Neural-network predictions for known or invented materials.

Formula & Symmetry & Functional & Remark & Highest optical phonon frequency at Γ [cm-1] \\
\hline
In$_{2}$Mg$_{4}$O$_{7}$ & P-1 & ML-DFT (r2SCAN) & without LO-TO splitting & 655 \\
B$_{5}$GdMgO$_{10}$ & P2$_{1}$/c & ML-DFT (r2SCAN) & without LO-TO splitting & 1429 \\
K2Sn(OH)6 & R-3 & ML-DFT (r2SCAN) & without LO-TO splitting & 3639 \\
LaMgMnMoO$_{9}$V & P-1 & ML-r2SCAN+U & without LO-TO splitting & 910 \\
Li$_{7}$O$_{6}$Os & P1 & ML-DFT (r2SCAN) & without LO-TO splitting & 747 \\
CdCu$_{2}$S$_{4}$Si & Pmn2$_{1}$ & ML-r2SCANh & without LO-TO splitting & 526 \\
MoN$_{9}$ScW$_{2}$Y$_{2}$ & P2$_{1}$/m & ML-DFT (r2SCAN) & without LO-TO splitting & 1009 \\
BaCaHfZrO6 & P21 & ML-DFT (r2SCAN) & without LO-TO splitting & 815 \\
O$_{6}$RuSr$_{2}$Zn & R3 & ML-DFT (r2SCAN) & without LO-TO splitting & 721 \\
Br$_{6}$CdKTl & P312 & ML-r2SCAN+rVV10 & without LO-TO splitting & 187 \\
Mg4ZrRh5 & P4/mmm & ML-DFT (r2SCAN) & without LO-TO splitting & 308 \\
Fe$_{2}$Ga$_{3}$O$_{25}$Re$_{5}$ & I-4 & ML-DFT (r2SCAN) & without LO-TO splitting & 1038 \\